Machine-learning estimates, not calculations

surrogate HSE06 predicts that Al replacing a Hf atom next to substitutional Cd on the Hf sublattice in monoclinic HfO2 in P21/c has a binding energy (attraction positive) for Al_Hf(-1) + Cd_Hf(0) → Al_Hf–Cd_Hf(-1) of 1.22 eV.

ML-estimated HSE06 gives S on N's site next to interstitial Be in wurtzite GaN a binding energy for all-neutral constituents of -0.38 eV.